Within ML-r2SCAN, quasi-harmonic to first order, CPdTi2 [P-3m1, No. 164] is found to have a r²SCAN orientation-averaged coefficient of linear thermal expansion at 300 K of 9.0 ppm/K.
Within ML-r²SCAN, Al2SiO4F2 [Pnma] is found to have an ε∞ of 2.55.
Within ML-r²SCAN, CeF13Rb5Ti [P4/nmm, No. 129] (remark: without LO-TO splitting) is found to have a highest Γ-point phonon frequency of 614 1/cm.
NbPt2 on AlN(0001) was studied in ML-r2SCAN with HSE06 band edges (remark: this method failed a lab check), where its ΦBn equals 3.04 eV.
B2Ba2NiO6 [R-3m, No. 166] was studied in ML-r²SCAN (remark: without LO-TO splitting), where its highest Γ-point phonon frequency equals 1229 1/cm.
H12N6NiO4 [C2/m, No. 12] was studied in ML-r2SCAN+U, where its effective mass of a hole (m*h) equals 5.1 m_e.
The (110) surface of Cd2SnSiP4 [I-4] was studied in ML-RPBE, where its H adsorption energy (RPBE) equals -0.24 eV.
Within ML-HSE06, nitrogen incorporated on the oxygen sublattice (NO) in Ag2AlInO4 [P-3m1, No. 164] (remark: further charges may be stable) is found to have a (+/0) CTL above the VBM of 0.07 eV.